Surrogate-model predictions

1. rhombohedral NaYS₂(0001) with a tetragonal TaAs(101) overlayer: estimated r2SCAN+rVV10 (remark: this method failed a lab check: work of separation) work per unit area to separate the interface into two free surfaces 0.45 J m⁻²
2. P213 PdGa(110) on C2/m Pt3Si(10-1): estimated r2SCAN+rVV10 work per unit area to separate the interface into two free surfaces 3.29 J m⁻²
3. bcc W(110) with an orthorhombic CaTi₂O₄(001) overlayer: estimated r2SCAN+rVV10 work per unit area to separate the interface into two free surfaces 2.29 J m⁻²
4. fcc Al(100) with a tetragonal PdHg(110) overlayer: estimated r2SCAN+rVV10 work per unit area to separate the interface into two free surfaces 2.35 J m⁻²
5. hexagonal CdSe(11-20) with a rhombohedral MoB₂(10-11) overlayer: estimated r2SCAN+rVV10 (remark: this method failed a lab check: work of separation) work per unit area to separate the interface into two free surfaces 1.68 J m⁻²
6. Pb(001)/Nb-terminated 211 MAX-type Nb₂AlC(0001) interface: estimated r2SCAN+rVV10 (remark: this method has passed no lab check, and failed one on pairs that react) reversible work per unit area to separate the interface into two free surfaces 2.57 J m⁻²
7. CrB-type TaB(111) with a B2 YAg(111) overlayer: estimated r2SCAN+rVV10 work per unit area to separate the interface into two free surfaces 2.98 J m⁻²
8. tetragonal Hf₃Te₂(001) with a cubic Fe₃O₄(100) overlayer: estimated r2SCAN+rVV10 work per unit area to separate the interface into two free surfaces 0.58 J m⁻²
9. cubic ErSb(100) with an orthorhombic FeAl₆(100) overlayer: estimated r2SCAN+rVV10 work per unit area to separate the interface into two free surfaces 1.36 J m⁻²
10. monoclinic CoGe(100) with a bcc W(100) overlayer: estimated r2SCAN+rVV10 work per unit area to separate the interface into two free surfaces 4.31 J m⁻²
11. AuCu3-type TmIn₃(110) with a MAX-phase Ti₂AlN(0001) overlayer: estimated r2SCAN+rVV10 work per unit area to separate the interface into two free surfaces 3.07 J m⁻²
12. fcc Cu(100) with a β-Ta₂N(10-10) overlayer: estimated r2SCAN+rVV10 work per unit area to separate the interface into two free surfaces 3.62 J m⁻²
13. orthorhombic MgTi₂O₅(001) with a cubic SrHg(111) overlayer: estimated r2SCAN+rVV10 (remark: this method failed a lab check: work of separation) work per unit area to separate the interface into two free surfaces 1.31 J m⁻²
14. R-3m KHoS2(10-11) on R-3m KLaO2(10-14): estimated r2SCAN+rVV10 work per unit area to separate the interface into two free surfaces 0.51 J m⁻²
15. Fm-3m BaS(100) on Fm-3m PbTe(100): estimated r2SCAN+rVV10 work per unit area to separate the interface into two free surfaces 0.71 J m⁻²
16. cubic TiRu(100) with an orthorhombic V₆Si₅(110) overlayer: estimated r2SCAN+rVV10 work per unit area to separate the interface into two free surfaces 4.78 J m⁻²
17. P63/mmc Ta2GaC(0001) on Fm-3m RbI(110): estimated r2SCAN+rVV10 (remark: this method failed a lab check: work of separation) work per unit area to separate the interface into two free surfaces 0.52 J m⁻²
18. cubic Xe(110) with a rhombohedral GeTe(11-20) overlayer: estimated r2SCAN+rVV10 work per unit area to separate the interface into two free surfaces 0.19 J m⁻²
19. tetragonal AgGaSe₂(101) with a fcc Au(110) overlayer: estimated r2SCAN+rVV10 (remark: this method failed a lab check: work of separation) work per unit area to separate the interface into two free surfaces 1.17 J m⁻²
20. orthorhombic PdSi(011) with a trigonal Ti₆O(0001) overlayer: estimated r2SCAN+rVV10 work per unit area to separate the interface into two free surfaces 3.84 J m⁻²
21. Be(0001)/ζ-Fe2N-type W₂C(101) interface: estimated r2SCAN+rVV10 (remark: this method has passed no lab check, and failed one on pairs that react) reversible work per unit area to separate the interface into two free surfaces 3.6 J m⁻²
22. Ca(111)/SiC(110) (zinc blende type) interface: estimated r2SCAN+rVV10 (remark: this method failed its lab check) reversible work per unit area to separate the interface into two free surfaces 2.35 J m⁻²
23. P4/nmm ThOSe(001) on F-43m GaP(100): estimated r2SCAN+rVV10 work per unit area to separate the interface into two free surfaces 0.67 J m⁻²
24. cubic NaCl(110) with an emplectite BiCuS₂(001) overlayer: estimated r2SCAN+rVV10 work per unit area to separate the interface into two free surfaces 0.27 J m⁻²